Estimated by a model fitted to DFT

| Formula | Space group | System | Theory | Remark | Acceptor ionization energy (0/−1) [eV] |
|---|---|---|---|---|---|
| diamond-cubic Ge | No. 227 | F on a lattice site paired with Pd on a lattice site | ML-estimated DFT-HSE06 | shallow levels aren't counted | 0.5 |